Calculated results with some random noise added

| crystal | symmetry | system | functional | remark | result |
|---|---|---|---|---|---|
| alpha-quartz SiO2 | - | N-on-O substitution and interstitial Na side by side | approximate HSE06 | - | location of ε(+1/0) above the valence band edge 2.91 eV |
| bcc W | - | mobile interstitial C | approximate r2SCAN | - | hopping barrier for long-range diffusion (in all three dimensions) 1.89 eV |
| bixbyite In2O3 | - | Zn substituting for In next to a vacancy on the O site | approximate HSE06 | - | binding energy of the neutral pair 3.04 eV |
| HfZrO4 | Pc | substitutional N on the O site next to one Ga atom in place of a host Hf atom, an ordered alloy | approximate HSE06 | Ga_Hf–N_O(+6) may not be converged; the host may rearrange around Ga_Hf(+1); the host may rearrange around N_O(+7); N_O(+7) may not be converged | binding energy with the Fermi level at the host's own trapped hole's level 2.02 eV |
| BN | F-43m | S in interstitial configuration in charge state +2, zinc-blende, unpaired electrons: 2 | approximate r2SCAN | If the spin changes on the way, to 0 unpaired electrons, the barrier in r2SCAN could be as low as 4.10 eV; If the spin changes on the way, to 0 unpaired electrons, the barrier in HSE06 could be as low as 4.08 eV | migration barrier (in all three dimensions) 4.51 eV |
| zinc-blende InP | F-43m | Be_In-Be_In complex | approximate HSE06 | - | binding energy (positive if they attract) (Fermi level at mid-gap) -0.47 eV |
| wurtzite AlN | P63mc | nearest-neighbor pair of a N interstitial and substitutional B on the Al sublattice | approximate HSE06 | - | binding energy (positive if they attract) (B_Al(+1) + N_i(+2) → B_Al–N_i(+3)) 1.77 eV |
| zinc-blende GaAs | F-43m | complex of the S-on-As substitution and Sn at a site normally held by Ga at nearest-neighbour separation | approximate HSE06 | - | complex binding energy with E_F at the valence band's top -0.9 eV |
| bulk 2H-WSe2 | - | P on Se's site next to Re on W's site | approximate HSE06 | the donor level of Re_W is probably too deep | binding energy when E_F lies at mid-gap 0.61 eV |
| rutile GeO2 | - | He_int in the 0 charge state | approximate HSE06 | - | diffusion barrier (along [0 0 1]) 0.15 eV |
| zinc-blende AlAs | - | diffusing Sb interstitials with charge +1 | approximate r2SCAN | - | migration barrier (in all three dimensions) 1.28 eV |
| fcc Rh | - | substitutional Si on the Rh sublattice diffusing with a Rh vacancy | approximate r2SCAN | - | migration energy (in all three dimensions) 1.32 eV |